Properties predicted by machine learning for real and hypothetical materials

Within ML-r2SCAN with HSE06 band edges, boron at the silicon position (BSi) in titanite-type CaAlSiO4F (in the growth that favours it most) (remark: further charges may be stable) is found to have an energy of defect formation with the Fermi level at the gap centre of 0.76 eV.
Within ML-r2SCAN with HSE06 band edges, manganese at the nickel position (MnNi) in Ta2Ni3S8 (space group Pbam) (in the growth that favours it most) (remark: further charges may be stable) is found to have an energy of defect formation with the Fermi level at the gap centre of 0.18 eV.
Within an ML model of the study of a defect (r2SCAN, against HSE06's band edges), Na on Cd's site in CdBeSi2P4 (space group I-4) (remark: further charges may be stable) is found to have a ΔE_f of the defect at midgap under optimal growth conditions for its formation of 1.29 eV.
Within ML-r2SCAN with HSE06 band edges, P vacancy in Mg5Ga2PWN9 (space group P21) (in the growth that favours it most) (remark: further charges may be stable) is found to have an energy of defect formation with the Fermi level at the gap centre of 6.77 eV.
Within ML-r2SCAN with HSE06 band edges, carbon at the arsenic position (CAs) in TaRuAs (space group F-43m) (in the growth that favours it most) (remark: further charges may be stable) is found to have an energy of defect formation with the Fermi level at the gap centre of 5.51 eV.
Within ML-r2SCAN with HSE06 band edges, zirconium at the scandium position (ZrSc) in MgSc2Se4 (space group Fd-3m) (in the growth that favours it most) (remark: further charges may be stable) is found to have an energy of defect formation with the Fermi level at the gap centre of -0.32 eV.
Within ML-r2SCAN with HSE06 band edges, aluminum at the silicon position (AlSi) in SiC (space group P6_3mc) (in the growth that favours it most) (remark: further charges may be stable) is found to have an energy of defect formation with the Fermi level at the gap centre of 0.66 eV.
Interstitial H in MgZnSeS (space group P3m1) (in the growth that favours it most) was studied in ML-r2SCAN with HSE06 band edges (remark: further charges may be stable), where its energy of defect formation with the Fermi level at the gap centre equals 1.81 eV.
A strontium-site vacancy (VSr) in Sr2BN2F (space group Pnma) (in the growth that favours it most) was studied in ML-r2SCAN with HSE06 band edges (remark: further charges may be stable), where its energy of defect formation with the Fermi level at the gap centre equals 3.37 eV.
An oxygen-site vacancy (VO) in Pb2ZrTiO6 (space group I4mm) (in the growth that favours it most) was studied in ML-r2SCAN with HSE06 band edges (remark: further charges may be stable), where its energy of defect formation with the Fermi level at the gap centre equals 0.37 eV.
Within ML-r2SCAN with HSE06 band edges, Pb on Bi's site in BiCuPdSe3 (space group P212121) (in the growth that favours it most) (remark: further charges may be stable) is found to have an energy of defect formation with the Fermi level at the gap centre of 0.32 eV.
F on O's site in BiAsO3 (space group P21/c) (in the growth that favours it most) was studied in ML-r2SCAN+rVV10 with HSE06 band edges (remark: further charges may be stable), where its energy of defect formation with the Fermi level at the gap centre equals 0.41 eV.
Within ML-r2SCAN with HSE06 band edges, yttrium at the magnesium position (YMg) in MgWO4 (space group P2/c) (in the growth that favours it most) (remark: further charges may be stable) is found to have an energy of defect formation with the Fermi level at the gap centre of -0.55 eV.
Within ML-r2SCAN+rVV10 with HSE06 band edges, interstitial H in YSbSe3 (space group P21/m) (in the growth that favours it most) (remark: further charges may be stable) is found to have an energy of defect formation with the Fermi level at the gap centre of 1.49 eV.
Within ML-r2SCAN+rVV10 with HSE06 band edges, Al vacancy in GaAlSb2 (space group R3m) (in the growth that favours it most) (remark: further charges may be stable) is found to have an energy of defect formation with the Fermi level at the gap centre of 2.09 eV.
Within ML-r2SCAN with HSE06 band edges, Ga vacancy in FeGa3 (space group P42/mnm) (in the growth that favours it most) (remark: further charges may be stable) is found to have an energy of defect formation with the Fermi level at the gap centre of 1.93 eV.
Interstitial H in SrHfO3 (space group Pnma) was studied in an ML model of the study of a defect (r2SCAN, against HSE06's band edges) (remark: further charges may be stable), where its ΔE_f of the defect at midgap under optimal growth conditions for its formation equals 1.12 eV.
Lithium at the zinc position (LiZn) in Zn2OS (space group I-42d) (in the growth that favours it most) was studied in ML-r2SCAN with HSE06 band edges (remark: further charges may be stable), where its energy of defect formation with the Fermi level at the gap centre equals 0.80 eV.
Within an ML model of the study of a defect (r2SCAN+rVV10, against HSE06's band edges), Al on Bi's site in NaAg2Bi3S6 (space group C2/m) (remark: further charges may be stable) is found to have a ΔE_f of the defect at midgap under optimal growth conditions for its formation of 0.88 eV.
Within ML-r2SCAN+rVV10 with HSE06 band edges, a bismuth-site vacancy (VBi) in Y4AgBiS8 (space group P-1) (in the growth that favours it most) (remark: further charges may be stable) is found to have an energy of defect formation with the Fermi level at the gap centre of 1.02 eV.
A phosphorus-on-yttrium antisite (PY) in Y2Mg6HgAs3P7 (space group P1) (in the growth that favours it most) was studied in ML-r2SCAN+rVV10 with HSE06 band edges (remark: further charges may be stable), where its energy of defect formation with the Fermi level at the gap centre equals 1.83 eV.
Copper at the aluminum position (CuAl) in CaAlMo2S4 (space group Pnnm) (in the growth that favours it most) was studied in ML-r2SCAN+rVV10 with HSE06 band edges (remark: further charges may be stable), where its energy of defect formation with the Fermi level at the gap centre equals 0.63 eV.
Within ML-r2SCAN+rVV10 with HSE06 band edges, bismuth at the silicon position (BiSi) in InSi2P (space group Pmn2_1) (in the growth that favours it most) (remark: further charges may be stable) is found to have an energy of defect formation with the Fermi level at the gap centre of 1.48 eV.
Fluorine at the sulfur position (FS) in AuRu(SO4)2 (space group P-1) (in the growth that favours it most) was studied in ML-r2SCAN with HSE06 band edges (remark: further charges may be stable), where its energy of defect formation with the Fermi level at the gap centre equals 3.34 eV.